Surrogate-model predictions

{"compound": "Li(100) on NdScO₃(101)", "method": "ML-r2SCAN+rVV10", "remark": "this method failed a lab check: work of separation", "work of separation [J/m²]": 1.4}
{"compound": "Al(001) in contact with TiAl-terminated Ti₃AlC(111)", "method": "ML-r2SCAN+rVV10", "remark": "this method has passed no lab check, and failed one on pairs that react", "work of separation [J/m²]": 3.27}
{"compound": "Pnnm PtGe2(010) on P21/m Ir4Si5(001)", "method": "ML-r2SCAN+rVV10", "work of separation [J/m²]": 2.78}
{"compound": "CoSn₂(101) on YIr₂(110)", "method": "ML-r2SCAN+rVV10", "work of separation [J/m²]": 3.18}
{"compound": "FePt(100) on LiCl(100)", "method": "ML-r2SCAN+rVV10", "remark": "this method failed a lab check: work of separation", "work of separation [J/m²]": 0.9}
{"compound": "HfRu(110) on TmMg(110)", "method": "ML-r2SCAN+rVV10", "work of separation [J/m²]": 3.27}
{"compound": "Sb₂Te(0001) on RbAgO(110)", "method": "ML-r2SCAN+rVV10", "remark": "this method failed a lab check: work of separation", "work of separation [J/m²]": 0.31}
{"compound": "TiAl₃(112) on ZrS₃(001)", "method": "ML-r2SCAN+rVV10", "remark": "this method failed a lab check: work of separation", "work of separation [J/m²]": 1.16}
{"compound": "Pmmn RuB2(100) on Fm-3m Rb2O(111)", "method": "ML-r2SCAN+rVV10", "remark": "this method failed a lab check: work of separation", "work of separation [J/m²]": 0.67}
{"compound": "TaTe₄(100) on V₅Si₃(100)", "method": "ML-r2SCAN+rVV10", "work of separation [J/m²]": 2.68}
{"compound": "TiO₂(110) (P4₂/mnm) on Ag₂GeS₃(010)", "method": "ML-r2SCAN+rVV10", "work of separation [J/m²]": 0.72}
{"compound": "Mg₃NF₃(100) on VFeSb(110)", "method": "ML-r2SCAN+rVV10", "work of separation [J/m²]": 1.09}
{"compound": "NbIr₃(100) on ScSi(001)", "method": "ML-r2SCAN+rVV10", "work of separation [J/m²]": 4.85}
{"compound": "RbF(100) on NaN₃(01-12)", "method": "ML-r2SCAN+rVV10", "work of separation [J/m²]": 0.26}
{"compound": "YAlO₃(100) on Ca₂Si(011)", "method": "ML-r2SCAN+rVV10", "work of separation [J/m²]": 1.38}
{"compound": "Ir₃Si(110) on Ru₅Si₃(110)", "method": "ML-r2SCAN+rVV10", "work of separation [J/m²]": 5.18}